Machine-learning estimates, not calculations

surrogate r²SCAN+rVV10 predicts that Fm-3m GeTe(100) on C2/m Sb2AsS2(20-1) has a work of separation of 0.4 J/m².

surrogate r²SCAN+rVV10 predicts that Re(101̄0) [P6₃/mmc]/IrO₂(110) [P4₂/mnm] has a work of separation of 3.6 J/m².

surrogate r²SCAN+rVV10 gives I4/mmm NbGa3(101) on P6/mmm La10Si8O3(10-10) a work of separation of 2.4 J/m².

surrogate r²SCAN+rVV10 predicts that YSi₂(103) [I4₁/amd]/MgO₂H₂(0001) [P3̄m1] (remark: this method failed a lab check: work of separation) has a work of separation of 0.3 J/m².

surrogate r²SCAN+rVV10 predicts that LaMg(110) [Pm3̄m]/Sr₂NI(0001) [R3̄m] (remark: this method failed a lab check: work of separation) has a work of separation of 0.4 J/m².

surrogate r²SCAN+rVV10 predicts that Cmcm Pd3S(110) on Pnma BiCuS2(001) (remark: this method failed a lab check: work of separation) has a work of separation of 1.3 J/m².

surrogate r²SCAN+rVV10 predicts that Bi₂MoO₆(100) [Pca2₁]/Ag₂ZnSnS₄(001) [I4̄2m] has a work of separation of 0.6 J/m².

surrogate r²SCAN+rVV10 predicts that Ag(001) on BaF2(110) (fluorite structure) (remark: this method failed a lab check: a work of adhesion's change between two substrates) has a work of separation of 0.4 J/m².